Estimates for ideal, clean interfaces

[estimated r²SCAN+rVV10] orthorhombic NiSi(001)/C40 NbGe2(10-11) stack: work of interfacial separation = 2.98 J m⁻²
[estimated r²SCAN+rVV10] α-Ga(100)/hexagonal LaCu2(0001) stack: work of interfacial separation = 2.63 J m⁻²